Machine-learning estimates for real and hypothetical materials (not first-principles results):

Calculations on YTlV₂Bi₃I₃O₁₁ (P1̄, no. 2) with ML-r²SCAN yield a hole polaron binding energy of 121 meV.
With ML-r²SCAN, we obtain for MgHf2O5 (Cmcm) a hole polaron binding energy of 310 meV.
With ML-r²SCAN, we obtain for USb₂O₆ (P1̄, no. 2) a hole polaron binding energy of 182 meV.
With ML-r²SCAN, we obtain for Na₂LiMg₂ZnH₉ (P222₁, no. 17) a hole polaron binding energy of 305 meV.
Calculations on Fr2BiH (I4mm) with ML-r²SCAN yield a hole polaron binding energy of 39 meV.
Calculations on Sr6Zn3SnPtO12 (C2) with ML-r²SCAN yield a hole polaron binding energy of 287 meV.
With ML-r²SCAN, we obtain for Ca2ZnZrS5 (Cmc21) a hole polaron binding energy of 75 meV.
With ML-r²SCAN, we obtain for BaCaCeO4 (P-6c2) a hole polaron binding energy of 248 meV.
Calculations on ScTaCo₂Sb₂ (Pmn2₁, no. 31) with ML-r²SCAN yield a hole polaron binding energy of 13.5 meV.
With ML-r²SCAN, we obtain for SiAsP (Pmn21) a hole polaron binding energy of 5.0 meV.
With ML-r2SCAN+rVV10 and r2SCAN, we obtain for ordered Al₀.₅Ga₀.₅Te₀.₇₅S₀.₂₅ (R32, no. 155) a hole polaron binding energy of 16.2 meV.
With ML-r2SCAN+rVV10 and r2SCAN, we obtain for CdInAlTe₃Se (P1, no. 1) a hole polaron binding energy of 16.6 meV.
With ML-r²SCAN, we obtain for BaAg2SiS4 (I222) a hole polaron binding energy of 37 meV.
With ML-r²SCAN, we obtain for Sc3CrO6 (R-3) a hole polaron binding energy of 326 meV.
With ML-r²SCAN, we obtain for BaBe₃O₄ (P6̄2c, no. 190) a hole polaron binding energy of 328 meV.
With ML-r2SCAN+rVV10 and r2SCAN, we obtain for BeCl2 (P42/nmc) a hole polaron binding energy of 178 meV.
With ML-r2SCAN+rVV10 and r2SCAN, we obtain for La₂GeSe₄ (Fd3̄m, no. 227) a hole polaron binding energy of 30 meV.
Calculations on Ho₃Sb₂Te₂P₁₅O₄₃ (C2/c, no. 15) with ML-r²SCAN yield a hole polaron binding energy of 425 meV.
Calculations on Rb₂NaScSb₂ (I4mm, no. 107) with ML-r²SCAN yield a hole polaron binding energy of 40 meV.
With ML-r²SCAN, we obtain for Li₂TaSbO₆ (R3, no. 146) a hole polaron binding energy of 421 meV.
Calculations on ordered Ge₀.₇₅Sn₀.₂₅Te (Cmmm, no. 65) with ML-r2SCAN+rVV10 and r2SCAN yield a hole polaron binding energy of 2.9 meV.
Calculations on MnFeO₂ (Pmn2₁, no. 31) with ML-r2SCAN+rVV10 and r2SCAN yield a hole polaron binding energy of 189 meV.
Calculations on SrScAl₃O₇ (Cmm2, no. 35) with ML-r²SCAN yield a hole polaron binding energy of 406 meV.
Calculations on Th2N2Se (I4/mmm) with ML-r²SCAN yield a hole polaron binding energy of 73 meV.
With ML-r2SCAN+U, we obtain for SrLa₄MnO₁₁ (Cmc2₁, no. 36) a hole polaron binding energy of 195 meV.
With ML-r²SCAN, we obtain for CaZnO₂ (Pna2₁, no. 33) a hole polaron binding energy of 340 meV.
Calculations on CuY₅Se₈ (F4̄3m, no. 216) with ML-r²SCAN yield a hole polaron binding energy of 66 meV.
Calculations on Ca3Ti2O7 (Imm2) with ML-r²SCAN yield a hole polaron binding energy of 291 meV.
With ML-r2SCAN+rVV10 and r2SCAN, we obtain for Rb₄MgSi₃Sb₆ (C2/m, no. 12) a hole polaron binding energy of 16.9 meV.
Calculations on SrAl2Bi2Te7 (P21212) with ML-r²SCAN yield a hole polaron binding energy of 20.9 meV.
Calculations on Cs₇La₇Te₁₇Mo₂Se (P1, no. 1) with ML-r2SCAN+rVV10 and r2SCAN yield a hole polaron binding energy of 41 meV.
Calculations on CdCaO₂ (P3m1, no. 156) with ML-r²SCAN yield a hole polaron binding energy of 212 meV.